Source of all values: a machine-learned model estimating the named method's output, not calculations or measurements. Some random noise has been added.

With exchange and correlation described by ML-estimated r²SCAN, the work of separation for Na(110) deposited over 5.7 atoms/nm² of sulfur on BaO(001) (rock salt type) (remark: not checked against measurements) is 0.0 J m-2.
Density functional theory with ML-estimated r2SCAN+rVV10 puts the work of separation (relaxed, with the impurity staying on whichever surface gives the lower energy) for Ti<sub>2</sub>N(111) (anti-rutile type) coated with Mg(0001), with hydrogen at an areal density of 2.3 nm^-2 at the boundary (remark: this method has passed no lab check, and failed one on pairs that react) at 1.6 J m-2.
Entry for Ta(110) on GaN(10-10) (wurtzite type) with 9.9e14 oxygen atoms per square centimetre trapped beneath the film (remark: this method failed its lab check): ML-estimated r2SCAN+rVV10 relaxed separation work (lower of the values for leaving the impurity on the film or on the substrate) = 1.31 J m-2.
Result for TiN(001)/V<sub>2</sub>C(110) (ζ-Fe2N type) with 7.3 nitrogen atoms per square nanometre between film and substrate (remark: not checked against measurements), ML-estimated r²SCAN level, work of separation after relaxation: about 1.22 J m-2.
We report the ML-estimated r2SCAN+rVV10 relaxed separation work (lower of the values for leaving the impurity on the film or on the substrate) for a layer of Sb(0001) on a substrate of La<sub>2</sub>O<sub>3</sub>(0001) (A-type sesquioxide type) with chlorine at 3/4 monolayer coverage sandwiched between them (remark: this method failed a lab check: a work of adhesion's change between two substrates) as 0.4 J m-2.
As for a layer of Pb(111) on a substrate of B-terminated TaB<sub>2</sub>(0001) (aluminium diboride type) with boron at 10.8 atoms per nm² sandwiched between them (remark: not checked against measurements), the relaxed adhesion energy (work per area to split the interface, minimized over which surface keeps the impurity) with ML-estimated r²SCAN comes out at about 0.7 J m-2.
For the In(101)/N-terminated TaN(0001) (tungsten carbide structure) boundary decorated with oxygen at a dose of 3.0e14 cm^-2 (remark: this method has passed no lab check, and failed one on pairs that react), the relaxed work of adhesion expected from ML-estimated r2SCAN+rVV10 is 2.2 J m-2.
In the ML-estimated r²SCAN description of an interface holding hydrogen at a coverage of 0.67 ML between Cu(111) and Si-terminated W<sub>5</sub>Si<sub>3</sub>(110) (W5Si3 type) (remark: not checked against measurements), the relaxed work of separation (impurity left on the energetically preferred surface) is 1.0 J m-2.
At the ML-estimated r2SCAN+rVV10 level, the relaxed work of separation (cost per unit area of detaching the film, with the impurity on the more favourable face) for Bi(0001) deposited over oxygen at 0.75 monolayer coverage on NiGe(011) (MnP type) (remark: this method has passed no lab check, and failed one on pairs that react) is 1.2 J m-2.
The entry for the W(110)/YF<sub>3</sub>(001) (β-YF3 type) interface with 5.7 atoms of silicon per square nanometre (remark: this method failed a lab check: a work of adhesion's change between two substrates) records the ML-estimated r2SCAN+rVV10 relaxed adhesion energy (work per area to split the interface, minimized over which surface keeps the impurity) as about 0.6 J m-2.
In the ML-estimated r2SCAN+rVV10 description of an overlayer of Ag(001) on Ti-terminated Ti<sub>2</sub>SC(0001) (211 MAX type) with boron at 0.95 monolayer coverage at the buried interface (remark: this method has passed no lab check, and failed one on pairs that react), the work of separation is 2.9 J m-2.
